Crystal; Space group; Functional; Formation energy [eV per atom]
TaCu3; #59; ML-r2SCAN; 0.04
Sr2Cu3AlGa4; #63; ML-r2SCAN; -0.35